Estimated by a model fitted to DFT

Calculations on tetragonal MnIr(101)/monoclinic MgV$_{2}$O$_{6}$(001) with surrogate r²SCAN+rVV10 (remark: this method failed a lab check: work of separation) yield a work per unit area to separate the interface into two free surfaces of 1.33 J/m2.

With surrogate r²SCAN+rVV10, we obtain for cubic La(100)/cubic LaSn$_{3}$(100) a work per unit area to separate the interface into two free surfaces of 2.3 J/m2.